At the ML-r2SCAN meta-GGA level, intermetallic AgNi6Sn [P-1] shows a density of electronic states at εF of 0.9 per eV per atom.
According to ML-r2SCAN meta-GGA, Pd16Sn18Fe18Hf2Lu3 [P1] has a density of electronic states at εF of 0.45 per eV per atom.
At the ML-r2SCAN+U level, Ni3Zn2Sc(PO4)6 [P1] shows a density of electronic states at εF of 0.12 per eV per atom.
According to ML-r2SCAN meta-GGA, intermetallic Ti2Pd3Zn4 [C2/m] has a density of electronic states at εF of 0.39 per eV per atom.
At the ML-r2SCAN meta-GGA level, tin tungstate (SnWO4) [I41md] shows a density of electronic states at εF of 0.15 per eV per atom.
According to ML-r2SCAN meta-GGA, Ru8Li [I4/mmm] has a density of electronic states at εF of 0.9 per eV per atom.
According to ML-r2SCAN meta-GGA, SrPt2Zn2 [I4/mmm] has a density of electronic states at εF of 0.30 per eV per atom.
At the ML-r2SCAN meta-GGA level, intermetallic CoAu5Rh2 [Pbam] shows a density of electronic states at εF of 0.53 per eV per atom.
According to ML-r2SCAN meta-GGA, VMo6S8 [P1] has a density of electronic states at εF of 0.34 per eV per atom.
According to ML-r2SCAN+rVV10, Ba2SrMgO (barium strontium magnesium oxide) [P4/mmm] has a density of electronic states at εF of 0.57 per eV per atom.
At the ML-r2SCAN meta-GGA level, intermetallic KLa7Ni3Bi3 [P63/m] shows a density of electronic states at εF of 0.65 per eV per atom.
At the ML-r2SCAN meta-GGA level, Sc4Pt2Zn5 [P2/m] shows a density of electronic states at εF of 0.61 per eV per atom.
At the ML-r2SCAN meta-GGA level, Ti2Ba2Si2O [I4/mmm] shows a density of electronic states at εF of 0.27 per eV per atom.
At the ML-r2SCAN meta-GGA level, Sr8In2CuIr2Pt2 [C2/m] shows a density of electronic states at εF of 0.55 per eV per atom.
At the ML-r2SCAN meta-GGA level, Ga2Nb9Sb (gallium niobium antimonide) [P4/mmm] shows a density of electronic states at εF of 1.1 per eV per atom.
At the ML-r2SCAN meta-GGA level, intermetallic Ti3WGa2 [P4/mmm] shows a density of electronic states at εF of 0.45 per eV per atom.